Surrogate-model predictions

According to surrogate r2SCAN+rVV10, nickel(001) deposited on dimolybdenum nitride (101) (remark: this method has passed no lab check, and failed one on pairs that react) has a work of separation of 4.05 J/m^2.